Please note that all values here are machine-learned estimates of the indicated method's results, not actual calculations or measurements. Some random noise has been added.

With surrogate HSE06, the defect-pair binding energy for a defect pair in SiGe, ordered as zinc blende (the real alloy is random) with a single Se atom replacing Ge next to the Nb_Si substitutional defect (remark: all defects neutral) is about 1.5 eV.
For the stepwise interstitial binding energy for the complex formed when the Co interstitial joins the vacancy-centred As4V cluster in silicon (remark: all defects neutral), the surrogate HSE06 value is about 2.0 eV.
Q: What is the surrogate HSE06 capture energy (drop in energy on adding one neutral interstitial to the neutral cluster) for one Al atom in an interstitial position held at a dopant-vacancy complex of composition CV in silicon? A: 6.6 eV.
The value we adopt for the surrogate HSE06 complex binding energy (sum of the two neutral formation energies minus that of the neutral pair) of a defect pair in germanium with the Hf-on-Ge substitution next to an interstitial Pt atom is 2.3 eV.
For the pair binding strength (energy by which the neutral pair lies below its separate neutral constituents) for a defect pair in SiGe, ordered as zinc blende (the real alloy is random) with the W-on-Ge substitution next to the As_Ge substitutional defect, the surrogate HSE06 value is about 1.0 eV.
